# Predictions of a model fitted to DFT for materials that may not exist

At the ML-r2SCAN level, SrMg2In4Ni7 (P-6m2) shows a ρ0λ product of 14.9 ×10⁻¹⁶ Ω m².
At the ML-r2SCAN level, intermetallic CaAg4Zn (Pmma) shows a density of states at the Fermi level of 0.340 per eV per atom.
According to ML-r2SCAN, the yttrium chromium bismuth oxide YCrBiO4 (I41/a) has a Δn of 0.089.
At the ML-r2SCAN level, intermetallic Hf6VRh5 (Pmmn) shows a solar energy absorption of an opaque layer of 42.0 %.
According to ML-r²SCAN+U, Co3PdNa5Ge3O12 (Pc) has a max. atomic moment of 2.56 μB.
At the ML-r2SCAN level, the magnesium barium oxide Mg5BaO6 (C2/m) shows a maximum phonon gap of 7 1/cm.
According to ML-r²SCAN shifted to the HSE06 gap, YBiFe6B8O24 (P2) has a refractive index n (λ = 589 nm) of 2.02.
According to ML-r²SCAN+rVV10, the niobium chromium selenide Nb3Cr3Se (Fd-3m) has a V/N of 15.1 Å³/atom.
At the ML-r²SCAN+rVV10, against HSE06's band edges level, an iron interstitial (Fe_i) in Ag3SbSe2S2 (C2) shows a trap depth of the deepest defect level, relative to the nearest band edge of 0.352 eV.
At the ML-r²SCAN+U shifted to the HSE06 gap level, Cr5P4O16 (P-1) shows an estimated optical absorption onset relative to Eg of 0.069 eV.
According to ML-r2SCAN, Pt17Ni2FeZn2Sr2 (Pmmm) has an Im ε_inter at ħω = 1.5 eV of 35.7.
At the ML-r2SCAN level, Rh2RuNi15Ga7Mg7 (P-4m2) shows a 633 nm reflectance of 61.0 %.